Estimated by a model fitted to DFT

monoclinic HfO2, Lu_Hf substitutional defect and Te substituting for O side by side by estimated HSE06 => pair binding energy (Lu_Hf(-1) + Te_O(+4) → Lu_Hf–Te_O(+3)) 1.41 eV